Machine-learning estimates for known or invented materials (not simulated directly)

Calculations on Sr2Mg2Si3BiRh4 in R-3m with ML-r²SCAN yield a phonon-limited resistivity at 300 K of 25.7 μΩ cm.
Calculations on CdGe₂Hg₂Se₃Sn in P1 with ML-GGA-PBEsol yield a phonon-limited resistivity at 300 K of 78 μΩ cm.
With ML-r²SCAN, we obtain for LiMoO₃ in R3c a phonon-limited resistivity at 300 K of 17.8 μΩ cm.
Calculations on TaTiW in P3m1 with ML-r²SCAN yield a phonon-limited resistivity at 300 K of 28.6 μΩ cm.
Calculations on S₂Sc₅Se₃ in Fm3̄m with ML-GGA-PBEsol yield a phonon-limited resistivity at 300 K of 56 μΩ cm.
Calculations on FeHg₃La₃Pd₄ in P6̄2m with ML-r²SCAN yield a phonon-limited resistivity at 300 K of 78 μΩ cm.
Calculations on Ca₄IrNi₃ in Pmm2 with ML-r²SCAN yield a phonon-limited resistivity at 300 K of 27.5 μΩ cm.
With ML-r²SCAN, we obtain for Ba4NbC5 in C2/m a phonon-limited resistivity at 300 K of 84 μΩ cm.
With ML-r²SCAN, we obtain for B₄C₆La₃MgRb in Imm2 a phonon-limited resistivity at 300 K of 49 μΩ cm.
Calculations on B₈GaIn₄Zr₂ in P6₃/mmc with ML-r²SCAN yield a phonon-limited resistivity at 300 K of 13.2 μΩ cm.
With ML-r²SCAN, we obtain for TaTi10Mo in Cm a phonon-limited resistivity at 300 K of 140 μΩ cm.
With ML-r²SCAN, we obtain for Cu₃PdSm₄ in Pmm2 a phonon-limited resistivity at 300 K of 44.6 μΩ cm.
Calculations on Ba₃Ca₃Cd₄Sr₂ in P1̄ with ML-r²SCAN yield a phonon-limited resistivity at 300 K of 97 μΩ cm.
With ML-r²SCAN, we obtain for SrLaMg3Al6Zn8 in R-3m a phonon-limited resistivity at 300 K of 19.1 μΩ cm.
Calculations on AlErNi₄ in P4̄m2 with ML-r²SCAN yield a phonon-limited resistivity at 300 K of 19.8 μΩ cm.
Calculations on MgNi₃Si₂ in P6₃/mmc with ML-r²SCAN yield a phonon-limited resistivity at 300 K of 9.3 μΩ cm.
Calculations on NaSc6CrBi4 in P-1 with ML-r²SCAN yield a phonon-limited resistivity at 300 K of 138 μΩ cm.
Calculations on CoI₃Ti₄ in Amm2 with ML-GGA-PBEsol yield a phonon-limited resistivity at 300 K of 178 μΩ cm.
With ML-r²SCAN, we obtain for Hf₅Sc₅Si₆ in Amm2 a phonon-limited resistivity at 300 K of 89 μΩ cm.
With ML-r²SCAN, we obtain for La₂P₃S₃Si₄ in C2/m a phonon-limited resistivity at 300 K of 54 μΩ cm.
Calculations on Cr₅Ge₂V in P4̄m2 with ML-r²SCAN yield a phonon-limited resistivity at 300 K of 33.9 μΩ cm.
With ML-r²SCAN, we obtain for Cr3OsC2 in P-6m2 a phonon-limited resistivity at 300 K of 19.1 μΩ cm.
With ML-GGA-PBEsol, we obtain for FeNi3 in C2/m a phonon-limited resistivity at 300 K of 2.21 μΩ cm.
Calculations on SW₄ in I4/m with ML-GGA-PBEsol yield a phonon-limited resistivity at 300 K of 37.6 μΩ cm.
With ML-r²SCAN, we obtain for ZrHgGa in P63mc a phonon-limited resistivity at 300 K of 50 μΩ cm.
Calculations on OsPd₃ in Fmm2 with ML-r²SCAN yield a phonon-limited resistivity at 300 K of 21.7 μΩ cm.
Calculations on AgAlLi₂ in F4̄3m with ML-r²SCAN yield a phonon-limited resistivity at 300 K of 6.3 μΩ cm.
With ML-GGA-PBEsol, we obtain for AlInPd₄V₄Zn₅ in Cmmm a phonon-limited resistivity at 300 K of 50 μΩ cm.
Calculations on YMoGa5 in P4/mmm with ML-r²SCAN yield a phonon-limited resistivity at 300 K of 25.3 μΩ cm.
With ML-r²SCAN, we obtain for FeTe in Pnma a phonon-limited resistivity at 300 K of 92 μΩ cm.
With ML-r²SCAN, we obtain for B₄GeNSc₄ in R3̄m a phonon-limited resistivity at 300 K of 30.5 μΩ cm.
Calculations on BeTa₂ in I4/mcm with ML-PBEsol + spin-orbit coupling yield a phonon-limited resistivity at 300 K of 30.3 μΩ cm.